Machine-learning estimates, not calculations

According to estimated r2SCAN+rVV10, CaGe₂O₅(010) (P-1) with a PdCoO₂(01-12) (R-3m) overlayer (remark: this method failed a lab check: work of separation) has a work of separation W_sep of 1.06 J m-2. At the estimated r2SCAN+rVV10 level, Pm-3n V3Ge(111) on P-3m1 Co2AlSi2(0001) shows a work of separation W_sep of 4.7 J m-2. At the estimated r2SCAN+rVV10 level, Fm-3m Al(100) on Fm-3m Rh(110) shows a work of separation W_sep of 4.95 J m-2. At the estimated r2SCAN+rVV10 level, Gd₃BiO₃(100) (C2/m) with a Pd₃Sn(100) (Pm-3m) overlayer (remark: this method failed a lab check: work of separation) shows a work of separation W_sep of 2.43 J m-2. At the estimated r2SCAN+rVV10 level, CuSe₂(101) (Pnnm) with a FeB(110) (Pnma) overlayer shows a work of separation W_sep of 1.94 J m-2. According to estimated r2SCAN+rVV10, Ga₂O₃(100) (C2/m) with an InGaAs₂(001) (P-4m2) [zincblende (100)] overlayer has a work of separation W_sep of 0.63 J m-2. At the estimated r2SCAN+rVV10 level, CdGeAs₂(110) (I-42d) with an Al₂TiO₅(011) (Cmcm) overlayer shows a work of separation W_sep of 0.27 J m-2. According to estimated r2SCAN+rVV10, I4/mmm Y2BiO2(001) on Pm-3m TiRe(111) has a work of separation W_sep of 2.88 J m-2. At the estimated r2SCAN+rVV10 level, Fm-3m CoSi2(110) on R-3m B6P(10-11) (remark: this method failed a lab check: work of separation) shows a work of separation W_sep of 3.77 J m-2. At the estimated r2SCAN+rVV10 level, FePt(101) (P4/mmm) with an IrO₂(101) (P4₂/mnm) overlayer shows a work of separation W_sep of 3.2 J m-2. At the estimated r2SCAN+rVV10 level, Cd(0001)/LaOCl(001) (remark: this method failed a lab check: a work of adhesion's change between two substrates) shows a work of separation W_sep of 0.34 J m-2. According to estimated r2SCAN+rVV10, BaF₂(111) (Fm-3m) with a TiSi(001) (Pnma) overlayer (remark: this method failed a lab check: work of separation) has a work of separation W_sep of 1 J m-2.